Ti3Sb3AuAlSe4(0001) in R3m, rhombohedral by ML-r2SCAN meta-GGA => adsorption energy E_ads of S at the r2SCAN level 0.07 eV
Y2Zn3P(011) in Pmc21, orthorhombic by ML-RPBE => E_ads of NH2 (RPBE) -1.06 eV
Cu3Ge2 in R-3m, (01-15) surface by ML-RPBE => E_ads of COOH (RPBE) -0.08 eV
CoZn2In(101) in Pnma, orthorhombic by ML-RPBE => E_ads(Cl) from RPBE -1.04 eV